Machine-learning estimates, not calculations

bcc Mo(110)/hexagonal CuAlO₂(101̄0) was studied in ML-r2SCAN+rVV10 (remark: this method failed a lab check: work of separation), where its work of separation equals 1.88 J/m^2.

Within ML-r2SCAN+rVV10, tetragonal Nb₅Te₄(100)/bcc Na(110) is found to have a work of separation of 0.48 J/m^2.